ML-DFT-r2SCAN predicts that Mg2Cd14Si8Sn7N32 (Pmn21) has a low-frequency dielectric constant of 12.0.
ML-r2SCANh predicts that rhombohedral Ga3BO6 (R-3m) has a low-frequency dielectric constant of 12.1.
ML-DFT-r2SCAN gives La6Sn2SO12 (P63/mmc) a low-frequency dielectric constant of 22.3.
ML-r2SCAN+U and HSE06 gives monoclinic CaAsO2Br (P2_1/m) a low-frequency dielectric constant of 9.9.
ML-DFT-r2SCAN gives rhombohedral RhAgO2 (R-3m) a low-frequency dielectric constant of 11.4.
ML-DFT-r2SCAN gives Ba2CaSeO6 (Fm-3m) a low-frequency dielectric constant of 15.2.
ML-DFT-r2SCAN predicts that tetragonal AlGaMgS4 (I-4) has a low-frequency dielectric constant of 7.3.
ML-r2SCANh predicts that monoclinic CrPrN3 (C2/c) has a low-frequency dielectric constant of 18.5.
ML-r2SCAN and HSE06 gives orthorhombic Ni5SnP2PtO14 (Cmc2_1) a low-frequency dielectric constant of 8.9.
ML-DFT-r2SCAN predicts that tetragonal PdRuHf2S2 (I-42d) has a low-frequency dielectric constant of 25.3.
ML-r2SCAN and r2SCAN+rVV10 predicts that monoclinic Sc2CaTe4 (P2/m) has a low-frequency dielectric constant of 17.3.
ML-r2SCAN+U and HSE06 predicts that monoclinic Ni2SiAs4S14 (P2_1) has a low-frequency dielectric constant of 7.2.